# Estimates from a network trained on simulations for materials that may not exist

Calculations on Sr2Pd3CuSb4 (P-4m2) with ML-DFT-r2SCAN yield a reflectance R(λ_dip) of 26.9 %.
Calculations on NbSi2Au2 (C2/m) with ML-DFT-r2SCAN yield a total solar absorptance of an opaque surface of 45.8 %.
With ML-DFT-r2SCAN, we obtain for Na3SbS3 (P213) (at 300 K) a lattice heat diffusivity of 0.379 mm²/s.
Calculations on NbPdS3 (Amm2) with ML-DFT-r2SCAN yield a phonon contribution to the Helmholtz free energy (T = 298 K) of 1 meV atom⁻¹.